formula; symmetry; case; functional; remark; result
Fm-3m Ni(110) on I222 Ag2BaSnSe4(010); -; -; ML-r2SCAN+rVV10 with HSE06 band edges; this method failed a lab check; Φ_Bn 0.84 eV
SrSiN2; Pbca; N vacancy, in the growth that favours it most; ML-r2SCAN with HSE06 band edges; further charges may be stable; formation energy (E_F = E_g/2) 1.60 eV